Estimates for ideal, clean interfaces

Calculations on P42/n Hf3Ge(100) on Pm-3m HoHg(110) with surrogate r2SCAN+rVV10 yield a work of separation of 2.8 J/m². With surrogate r2SCAN+rVV10, we obtain for cubic ZnSe (110) on top of rhombohedral NaLuS2 (0001) a work of separation of 0.2 J/m². With surrogate r2SCAN+rVV10, we obtain for Fm-3m Pt(111) on P4/nmm HfSiS(001) a work of separation of 1.9 J/m². With surrogate r2SCAN+rVV10, we obtain for the interface between Co (0001) and Ti-terminated CaTiO3 (010) (remark: this method failed a lab check: a work of adhesion's change between two substrates) a work of separation of 1.6 J/m². With surrogate r2SCAN+rVV10, we obtain for tetragonal CuInSe2 (101) on top of orthorhombic ZnAs (100) a work of separation of 0.7 J/m². With surrogate r2SCAN+rVV10, we obtain for bcc Cr (111) on top of monoclinic Hf2Te (001) a work of separation of 1.8 J/m². Calculations on Fm-3m HoAs(100) on P4/mmm MnPt(101) with surrogate r2SCAN+rVV10 yield a work of separation of 2.2 J/m². With surrogate r2SCAN+rVV10, we obtain for cubic Ge (110) on top of chalcopyrite MgGeP2 (101) a work of separation of 1.2 J/m².